Machine-learning estimates for possibly hypothetical materials:

Compound; Symmetry; Functional; Remark; Highest optical phonon frequency at Γ [cm-1]
NiO2; C2/m; ML-r2SCAN+U; without LO-TO splitting; 728
Sr2DyTaO6; Fm-3m; ML-DFT (r2SCAN); without LO-TO splitting; 862
KLa2AsO6; C2/m; ML-DFT (r2SCAN); without LO-TO splitting; 712
Sb2W3O10(TeO3)2; C2/c; ML-DFT (r2SCAN); without LO-TO splitting; 997
MgMn3(P2O7)2; P2_1/c; ML-r2SCAN+U; without LO-TO splitting; 1219
BaTi6O12; P-1; ML-r2SCAN+U; without LO-TO splitting; 776
Nb4Ni2C; Fd-3m; ML-DFT (r2SCAN); without LO-TO splitting; 648
RbIn5S8; P6_3/mcm; ML-DFT (r2SCAN); without LO-TO splitting; 347
Zn2FeTaO6; R3; ML-r2SCAN+U; without LO-TO splitting; 797
KCd2IO6; R3; ML-DFT (r2SCAN); without LO-TO splitting; 696
La3AlTe6; Cmc2_1; ML-r2SCANh; without LO-TO splitting; 298
BiTiWO6; C2; ML-r2SCAN+rVV10; without LO-TO splitting; 801